Surrogate-model predictions

[ML-HSE06] theta-Al2O3 (C2/m), S replacing an O atom next to a Be_i interstitial: stabilization energy of the pair in S_O(+2) + Be_i(+2) → S_O–Be_i(+4) = -1.6 eV
[ML-estimated HSE06] 4H-SiC (P63mc), Sc_C substitution beside a B atom occupying a C site: Fermi-level-dependent binding energy at mid-gap = 0.65 eV